Estimates, from a fitted model

For each compound: ML-estimated lattice constant a [ångströms]; ML-estimated volume per atom [Å³]; ML-estimated melting temperature T_m [K]; ML-estimated formation enthalpy [eV/atom]
Ni4Sb5.77Ge6.23 (Im-3, No. 204) | 7.64, 19.9, 907, -0.19
Ba8Cu5.23Si6.43Ge33.68Sn0.4608Pb0.0192 (Pm-3n) | 10.85, 22, 1016, -0.31
Ca3.78Tb0.22Bi3 (I-43d, No. 220) | 10.52, 32, 1550, -0.96
Al2Ba5Nd2O13Zr (P63/mmc, No. 194) | 7.64, 16.3, 2134, -3.44
Si3Sn2P6Au3 (I-43m) | 9.40, 19.7, 1149, -0.22
YMnRu (P63/mmc, No. 194) | 4.933, 18.2, 1544, -0.27
YbSi2C (R-3m, No. 166) | 3.927, 15.0, 1732, -0.42
TlCu3Te3 (P63/m) | 7.55, 24, 857, -0.17
Cu0.03Cd0.97Co2Se4 (Fd-3m, No. 227) | 10.21, 19.8, 1234, -0.43
BaY2PdSe5 (P4/mbm, No. 127) | 9.35, 25, 1647, -1.78
Hf2AlC0.408Cu0.2352N0.1568 (P63/mmc, No. 194) | 5.500, 16.7, 2040, -0.72
BaCu6S8 (R-3, No. 148) | 7.36, 18.5, 1106, -0.56
Si2AuF (P-3m1) | 3.998, 17.1, 904, -0.83
Li7AsO6 (P213, No. 198) | 7.21, 9.4, 1310, -2.11
TmGaAu2 (Fm-3m) | 6.60, 18.7, 1456, -0.73
Ba2CuPd3Sn4 (P-4m2, No. 115) | 4.786, 24, 1268, -0.69
CeCd4Sb12 (Im-3) | 9.66, 29, 850, -0.21
Zr2Ga3C4 (P63mc, No. 186) | 3.360, 12.8, 1926, -0.42
Rh2CrPb (Fm-3m, No. 225) | 5.980, 15.5, 1531, -0.18
Zr0.25V0.75 (P63/mmc, No. 194) | 5.391, 16.2, 1717, -0.06
HfSnFe (F-43m) | 6.59, 18.3, 1682, -0.36
EuO2 (Fm-3m, No. 225) | 5.443, 13.0, 2112, -2.88
MgAlGa3S7 (P63, No. 173) | 7.72, 21, 1304, -1.17
Ba2TiO3F2 (P4/nmm, No. 129) | 4.200, 16.1, 1664, -3.63